Surrogate-model predictions for real and hypothetical materials.

| formula | functional | remark | result |
|---|---|---|---|
| junction between GaSb$_{0.875}$As$_{0.125}$ and InAs, strained to GaSb (110) | ML-HSE06 + spin-orbit coupling | this method failed a lab check | VBO (GaAs$_{0.125}$Sb$_{0.875}$ − InAs) 0.6 eV |
| In0.875Al0.125As/InAs0.5625P0.4375 on InP(110) | ML-HSE06 + spin-orbit coupling | this method failed a lab check | VBO (In$_{0.875}$Al$_{0.125}$As − InAs$_{0.5625}$P$_{0.4375}$) 0.1 eV |
| junction between GaSb$_{0.375}$As$_{0.625}$ and InAs, strained to InP (001) | ML-HSE06 + spin-orbit coupling | this method failed a lab check | VBO (GaAs$_{0.625}$Sb$_{0.375}$ − InAs) 0.2 eV |
| junction between AlSb and In$_{0.125}$Ga$_{0.875}$As$_{0.6875}$P$_{0.3125}$, strained to InP (001) | ML-HSE06 + spin-orbit coupling | this method failed a lab check | VBO (AlSb − In$_{0.125}$Ga$_{0.875}$As$_{0.6875}$P$_{0.3125}$) 0.3 eV |
| junction between Al$_{0.4375}$In$_{0.5625}$As and Ga$_{0.625}$In$_{0.375}$As, strained to GaSb (110) | ML-HSE06 + spin-orbit coupling | this method failed a lab check | VBO (In$_{0.5625}$Al$_{0.4375}$As − In$_{0.375}$Ga$_{0.625}$As) -0.3 eV |
| junction between InAs and In$_{0.8125}$Al$_{0.0625}$Ga$_{0.125}$As, strained to InAs (001) | ML-HSE06 + spin-orbit coupling | this method failed a lab check | VBO (InAs − In$_{0.8125}$Al$_{0.0625}$Ga$_{0.125}$As) 0.0 eV |
| GaAs0.5625P0.4375/AlP on In0.3125Ga0.6875As(001) | ML-HSE06 + spin-orbit coupling | this method failed a lab check | VBO (GaAs$_{0.5625}$P$_{0.4375}$ − AlP) 0.7 eV |
| junction between In$_{0.125}$Al$_{0.875}$As$_{0.6875}$P$_{0.3125}$ and Ge, strained to GaAs (110) | ML-HSE06 + spin-orbit coupling | this method failed a lab check | VBO (In$_{0.125}$Al$_{0.875}$As$_{0.6875}$P$_{0.3125}$ − Ge) -1.3 eV |
| In0.1875Ga0.8125P/AlP on GaAs(001) | ML-HSE06 + spin-orbit coupling | this method failed a lab check | VBO (In$_{0.1875}$Ga$_{0.8125}$P − AlP) 0.5 eV |
| junction between B and AlP$_{0.5}$As$_{0.5}$, strained to In$_{0.375}$Al$_{0.625}$As$_{0.375}$P$_{0.625}$ (110) | ML-HSE06 + spin-orbit coupling | this method failed a lab check | VBO (B − AlAs$_{0.5}$P$_{0.5}$) 0.3 eV |
| junction between AlAs and In$_{0.5}$Al$_{0.5}$As$_{0.5}$Sb$_{0.5}$, strained to InAs (001) | ML-HSE06 + spin-orbit coupling | this method failed a lab check | VBO (AlAs − In$_{0.5}$Al$_{0.5}$As$_{0.5}$Sb$_{0.5}$) -0.3 eV |
| junction between Ga$_{0.9375}$Al$_{0.0625}$As and Ge, strained to Si$_{0.5}$Ge$_{0.5}$ (001) | ML-HSE06 + spin-orbit coupling | this method failed a lab check | VBO (Al$_{0.0625}$Ga$_{0.9375}$As − Ge) -0.6 eV |